# A fitted model's guesses (not calculations)

Li2SnN2 (space group P-3m1), interstitial Sn, in the growth that favours it most / ML-r2SCAN with HSE06 band edges (remark: further charges may be stable) / energy of defect formation with the Fermi level at the gap centre: 5.8 eV
monoclinic HfPd<sub>2</sub>S<sub>4</sub> (space group Cm) / ML-r²SCAN / electron band mass: 0.7 m_0